If I recall correctly, LaFe6 has an ML-estimated work function of 3.3 electronvolts.